Surrogate-model predictions

At the surrogate r2SCAN level, the -1 state of vacancy-mediated Sc_Zn (V_Zn partner) in zinc-blende ZnSe shows a migration energy of 1.46 eV.